Estimates for ideal, clean interfaces

Pd(111)/YPd$_3$(111) by surrogate r2SCAN+rVV10 → work of separation 3.5 J/m²